RbKZn2As2 (P-3m1) | ML-r²SCAN | formation enthalpy: -0.6 eV atom⁻¹
In0.9375Ga0.0625As/In0.6875Al0.3125As0.875Sb0.125 on InP(001) | ML-HSE06 with spin–orbit coupling (remark: this method failed a lab check) | valence-band offset (In₀.₉₃₇₅Ga₀.₀₆₂₅As minus In₀.₆₈₇₅Al₀.₃₁₂₅As₀.₈₇₅Sb₀.₁₂₅): 0.0 eV
NdCo₁₂N₆ (Cccm), (011) face | ML-r²SCAN | work function: 4.2 eV
ErCuOS (R3̄m), at 300 K | ML-r²SCAN | monoisotopic lattice thermal conductivity: 2.8 W/(m K)
monolayer BiOCl on HfN(100) | ML-r2SCAN+rVV10 | unrelaxed work of separation W_sep: 1.2 J m-2
Pd₃GeGa₄ (Pmm2) | ML-r²SCAN | bulk modulus: 119 GPa
Ga₄Hg₄SbAs₃S₄ (P1̄), mercury vacancy diffusion, ion charge: 2, path: the easiest | ML-r2SCAN+rVV10 on a learned potential's paths | E_m: 0.7 eV
Ba₄BePdS₄F₄ (P4/mmm) | ML-r2SCAN+rVV10 | shear modulus G: 30 GPa